- GeO8Si3 (space group I-42m), gallium substitutional on silicon, in the growth limit that most favours this defect: ML-r2SCAN with HSE06 band edges (remark: further charges may be stable) formation energy with Fermi level in mid gap 0.66 eV
- Zr (space group Pm-3n), dilute P solute: ML-r2SCAN heat of solution from its element -1.81 eV